Predictions of a model fitted to DFT for possibly hypothetical materials:

| Formula | Space group | System | Functional | Remark | Result |
|---|---|---|---|---|---|
| monolayer SnO on VN(100) | - | - | ML-r²SCAN+rVV10 | - | work of adhesion W_adh for rigid separation 0.56 J/m^2 |
| elemental antimony | No. 166 | isolated Bi solute atom | ML-r²SCAN+rVV10 | - | enthalpy of solution from the pure element 0.19 eV |
| VRh3/CdZnTe2(001) interface | - | - | ML-r2SCAN | - | interface energy per unit area 0.87 J/m^2 |
| a-P0.49Zn0.41Si0.1O1.12N0.48 | - | - | ML-r²SCAN+rVV10 | a learned potential made the glass | elastic modulus (E) 91 GPa |
| orthorhombic PbO(100)/hexagonal CdS(10-10) interface | - | - | ML-r²SCAN+rVV10 | this method failed a lab check | W_sep 0.29 J/m^2 |
| Dy3Au4Zn2 | No. 111 | - | ML-HSE06 | 4f levels left out | predicted band gap 0.00 eV |
| a-Zn10Te29Se61 (at.%) | - | - | ML-r²SCAN+rVV10 | a learned potential made the glass | elastic modulus (E) 17.9 GPa |
| SrZn2Sn2 | No. 11 | - | ML-r2SCAN | - | room-temperature resistivity 23.6 μΩ-cm |
| Ca3Y10MgFe4 | No. 131 | (1 1 2)-oriented surface | ML-r2SCAN | - | workfunction 2.87 eV |
| La6FeRh2O2 | No. 83 | - | ML-r2SCAN | - | bulk elastic modulus 70 GPa |
| GdRu2O4 | C2/c | - | ML-r2SCAN | - | average linear thermal expansion coefficient at 300 K 5.7 ppm/°C |
| cubic SrTiO3(100) with a tetragonal AlInAs2(100) [zincblende (110)] overlayer | - | - | ML-r²SCAN+rVV10 with HSE06 band edges | - | band offset VBM(film) − VBM(substrate) 2.81 eV |